cubic silver bromide (100)/indium monoselenide (0001) (P6$_{3}$/mmc) junction by ML-r2SCAN+rVV10 with HSE06 band edges -> band offset VBM(film) − VBM(substrate) 0.21 eV
cubic barium sulfide (100)/tetragonal barium tungstate (001) junction by ML-r2SCAN+rVV10 with HSE06 band edges -> band offset VBM(film) − VBM(substrate) 2.76 eV
P4/nmm LaSF(001) on Pnma Ca2SiO4(100) by ML-r2SCAN+rVV10 with HSE06 band edges -> band offset VBM(film) − VBM(substrate) 0.24 eV
cubic zirconia (111)/4H silicon carbide (10$\bar{1}$0) junction by ML-r2SCAN+rVV10 with HSE06 band edges -> band offset VBM(film) − VBM(substrate) -2.26 eV
trigonal tin disulfide (0001)/tetragonal CZTSe (100) junction by ML-r2SCAN+rVV10 with HSE06 band edges -> band offset VBM(film) − VBM(substrate) -1.12 eV
Pnma GeS(001) on Pmc21 AlInN2(010) [wurtzite (10-10)], fit 2 by ML-r2SCAN+rVV10 with HSE06 band edges -> band offset VBM(film) − VBM(substrate) 1.40 eV
orthorhombic AlInN$_{2}$ (010) [wurtzite (10-10)]/cubic rubidium selenide (110) junction by ML-r2SCAN+rVV10 with HSE06 band edges -> band offset VBM(film) − VBM(substrate) -0.02 eV
tetragonal copper aluminum disulfide (110)/tetragonal tin dioxide (101) junction by ML-r2SCAN+rVV10 with HSE06 band edges -> band offset VBM(film) − VBM(substrate) 2.22 eV
F-43m NbRuSb(100) on P-3m1 CaMg2Sb2(10-11) by ML-r2SCAN+rVV10 with HSE06 band edges -> band offset VBM(film) − VBM(substrate) -0.02 eV
titanium dioxide (110) (P4$_{2}$/mnm)/trigonal tellurium (10$\bar{1}$0) junction by ML-r2SCAN+rVV10 with HSE06 band edges -> band offset VBM(film) − VBM(substrate) -3.02 eV
I-4 ZnAl2Se4(001) on Fd-3m Si(110) by ML-r2SCAN+rVV10 with HSE06 band edges -> band offset VBM(film) − VBM(substrate) -1.26 eV
cubic strontium oxide (100)/orthorhombic Pb$_{2}$OClF (010) junction by ML-r2SCAN+rVV10 with HSE06 band edges -> band offset VBM(film) − VBM(substrate) 1.85 eV
tetragonal tin monoxide (001)/Ruddlesden-Popper Ba$_{2}$ZrS$_{4}$ (001) junction by ML-r2SCAN+rVV10 with HSE06 band edges -> band offset VBM(film) − VBM(substrate) 0.93 eV
cubic silicon (100)/cubic boron arsenide (100) junction by ML-r2SCAN+rVV10 with HSE06 band edges -> band offset VBM(film) − VBM(substrate) -0.15 eV
Fm-3m CeO2(110) on Cc Cu2GeSe3(010) by ML-r2SCAN+rVV10 with HSE06 band edges -> band offset VBM(film) − VBM(substrate) -2.47 eV
cubic copper tantalum sulfide (110)/tetragonal boron arsenate (100) junction by ML-r2SCAN+rVV10 with HSE06 band edges -> band offset VBM(film) − VBM(substrate) 5.41 eV